ML estimates for possibly hypothetical materials (not calculations):

We ran ML-r²SCAN+rVV10 with HSE06 band edges on Pmn21 Cu2HgSiS4(010) on P-4m2 InGaSb2(001) [zincblende (100)] and found that its VBM of Cu2HgSiS4 relative to InGaSb2 is -1.5 eV.
We ran ML-r²SCAN+rVV10 with HSE06 band edges on GaSe (0001) [P63/mmc]/ilmenite-type CaSnO3 (0001) and found that its VBM of GaSe relative to CaSnO3 is 0.5 eV.
When rhombohedral YOF (0001)/hexagonal CdSe (10-10) is calculated with ML-r²SCAN+rVV10 with HSE06 band edges, the VBM of YOF relative to CdSe is -1.8 eV.
We ran ML-r²SCAN+rVV10 with HSE06 band edges on trigonal MgAl2C2 (0001)/pyroxene-type BiGaO3 (001) and found that its VBM of MgAl2C2 relative to BiGaO3 is 2.1 eV.
When Fdd2 Ba3P4(110) on P3221 SiO2(10-10), fit 2 is calculated with ML-r²SCAN+rVV10 with HSE06 band edges, the VBM of Ba3P4 relative to SiO2 is 4.6 eV.
We ran ML-r²SCAN+rVV10 with HSE06 band edges on stannite Cu2CdGeS4 (001)/cubic LiBr (100) and found that its VBM of Cu2CdGeS4 relative to LiBr is 1.9 eV.
We ran ML-r²SCAN+rVV10 with HSE06 band edges on rhombohedral GeSb2Te4 (0001)/cubic pyrochlore Ca2Ta2O7 (100) and found that its VBM of GeSb2Te4 relative to Ca2Ta2O7 is 1.4 eV.
When trigonal BaMg2Sb2 (0001)/orthorhombic SrBi2Ta2O9 (100) is calculated with ML-r²SCAN+rVV10 with HSE06 band edges, the VBM of BaMg2Sb2 relative to SrBi2Ta2O9 is 3.0 eV.
We ran ML-r²SCAN+rVV10 with HSE06 band edges on cubic ZnGa2O4 (110)/SiC (100) [F-43m] and found that its VBM of ZnGa2O4 relative to SiC is -2.4 eV.
We ran ML-r²SCAN+rVV10 with HSE06 band edges on F-43m GaP(110) on Pmn21 AgCu2PS4(010) and found that its VBM of GaP relative to AgCu2PS4 is 0.3 eV.
We ran ML-r²SCAN+rVV10 with HSE06 band edges on cubic SrO (100)/tetragonal Ba2SnO4 (001) and found that its VBM of SrO relative to Ba2SnO4 is 0.3 eV.
We ran ML-r²SCAN+rVV10 with HSE06 band edges on hexagonal GaN (11-20)/orthorhombic HfGeTe4 (010) and found that its VBM of GaN relative to HfGeTe4 is -1.4 eV.
We ran ML-r²SCAN+rVV10 with HSE06 band edges on tetragonal InGaP2 (100) [zincblende (110)]/cubic ZnAl2O4 (110) and found that its VBM of InGaP2 relative to ZnAl2O4 is 2.9 eV.
We ran ML-r²SCAN+rVV10 with HSE06 band edges on tetragonal Ba3SiO5 (110)/α-CaF2 (111) and found that its VBM of Ba3SiO5 relative to CaF2 is 4.1 eV.
We ran ML-r²SCAN+rVV10 with HSE06 band edges on SnSe (100) [Pnma]/cubic CaTe (100) and found that its VBM of SnSe relative to CaTe is 0.2 eV.
We ran ML-r²SCAN+rVV10 with HSE06 band edges on B1 MgO (100)/B1 LiF (100), coincidence cell 2 and found that its VBM of MgO relative to LiF is 3.3 eV.
We ran ML-r²SCAN+rVV10 with HSE06 band edges on rhombohedral NaHF2 (01-12)/BaPtO3 (100) [Pm-3m] and found that its VBM of NaHF2 relative to BaPtO3 is -4.3 eV.
When rhombohedral BaTiO3 (11-20)/orthorhombic La2TiO5 (100) is calculated with ML-r²SCAN+rVV10 with HSE06 band edges, the VBM of BaTiO3 relative to La2TiO5 is 0.1 eV.
We ran ML-r²SCAN+rVV10 with HSE06 band edges on orthorhombic Sr2Nb2O7 (010)/α-Li2O (111) and found that its VBM of Sr2Nb2O7 relative to Li2O is -2.0 eV.
When tetragonal SnO2 (100)/rhombohedral GeSb2Te4 (0001) is calculated with ML-r²SCAN+rVV10 with HSE06 band edges, the VBM of SnO2 relative to GeSb2Te4 is -3.4 eV.
When orthorhombic Bi2S3 (100)/tetragonal Ba2ZnN2 (101), coincidence cell 4 is calculated with ML-r²SCAN+rVV10 with HSE06 band edges, the VBM of Bi2S3 relative to Ba2ZnN2 is -1.5 eV.
When hexagonal SrAs (10-10)/chalcopyrite MgGeAs2 (110) is calculated with ML-r²SCAN+rVV10 with HSE06 band edges, the VBM of SrAs relative to MgGeAs2 is 0.2 eV.
We ran ML-r²SCAN+rVV10 with HSE06 band edges on cubic MgAl2O4 (111)/orthorhombic CsPbBr3 (010) and found that its VBM of MgAl2O4 relative to CsPbBr3 is -2.4 eV.
When cubic ZnSe (100)/orthorhombic TiP2S6 (100) is calculated with ML-r²SCAN+rVV10 with HSE06 band edges, the VBM of ZnSe relative to TiP2S6 is 1.2 eV.
When orthorhombic Rb2S5 (001)/cubic CdTe (100), coincidence cell 2 is calculated with ML-r²SCAN+rVV10 with HSE06 band edges, the VBM of Rb2S5 relative to CdTe is -0.8 eV.
We ran ML-r²SCAN+rVV10 with HSE06 band edges on Cmcm Sr3Sn2O7(100) on R-3m KLaO2(0001), fit 4 and found that its VBM of Sr3Sn2O7 relative to KLaO2 is -1.6 eV.
We ran ML-r²SCAN+rVV10 with HSE06 band edges on P63mc InN(10-10) on I-42d CuGaSe2(101), fit 2 and found that its VBM of InN relative to CuGaSe2 is -0.6 eV.
When trigonal HfS2 (0001)/orthorhombic perovskite CaMnO3 (010) is calculated with ML-r²SCAN+rVV10 with HSE06 band edges, the VBM of HfS2 relative to CaMnO3 is 0.4 eV.
When hexagonal AlN (11-20)/tetragonal AlInP2 (100) [zincblende (110)], coincidence cell 3 is calculated with ML-r²SCAN+rVV10 with HSE06 band edges, the VBM of AlN relative to AlInP2 is -1.9 eV.
We ran ML-r²SCAN+rVV10 with HSE06 band edges on cubic SrCl2 (111)/cubic Rb2TeCl6 (100) and found that its VBM of SrCl2 relative to Rb2TeCl6 is -1.6 eV.
When P42/nmc ZrO2(001) on R-3m RbTmS2(10-14) is calculated with ML-r²SCAN+rVV10 with HSE06 band edges (remark: 4f levels left out), the VBM of ZrO2 relative to RbTmS2 is -2.8 eV.
When cubic NaF (100)/trigonal SiO2 (01-11), coincidence cell 2 is calculated with ML-r²SCAN+rVV10 with HSE06 band edges, the VBM of NaF relative to SiO2 is 0.0 eV.